Surrogate-model predictions

CoAl(110) (Pm3̄m) on a TiTe₂(0001) (P3̄m1) substrate by estimated r2SCAN+rVV10 => interface separation energy 1.11 J/m2
Pm(0001) (P6₃/mmc) on a HfTe₃(001) (P2₁/m) substrate by estimated r2SCAN+rVV10 => interface separation energy 2.16 J/m2
V(100) (Im3̄m) on a CdSnAs₂(100) (I4̄2d) substrate by estimated r2SCAN+rVV10 (remark: this method failed a lab check: work of separation) => interface separation energy 2.7 J/m2
Nb₃Te₄(101̄0) (P6₃/m) on a ZrCoBi(110) (F4̄3m) substrate by estimated r2SCAN+rVV10 (remark: this method failed a lab check: work of separation) => interface separation energy 1.41 J/m2
C2/m TiO(201) on Pm-3m LaMg(110) by estimated r2SCAN+rVV10 => interface separation energy 1.97 J/m2
Fd-3m LiGa(110) on P42/mnm SnO2(110) by estimated r2SCAN+rVV10 (remark: this method failed a lab check: work of separation) => interface separation energy 1.85 J/m2
LaMg₃(111) (Fm3̄m) on a ZrB₁₂(111) (Fm3̄m) substrate by estimated r2SCAN+rVV10 => interface separation energy 4.22 J/m2
Na(111) (Im3̄m) on a LaYO₃(110) (Pnma) substrate by estimated r2SCAN+rVV10 (remark: this method failed a lab check: work of separation) => interface separation energy 0.77 J/m2
LaMg₃(110) (Fm3̄m) on a RbI(110) (Fm3̄m) substrate by estimated r2SCAN+rVV10 (remark: this method failed a lab check: work of separation) => interface separation energy 0.44 J/m2
V₆Si₅(110) (Ibam) on a Cu(110) (Fm3̄m) substrate by estimated r2SCAN+rVV10 => interface separation energy 3.22 J/m2
P63/mmc Ti(10-10) on Pm-3m MgPd(100) by estimated r2SCAN+rVV10 => interface separation energy 4.01 J/m2
BaAg₅(0001) (P6/mmm) on a Li(100) (Im3̄m) substrate by estimated r2SCAN+rVV10 => interface separation energy 1.59 J/m2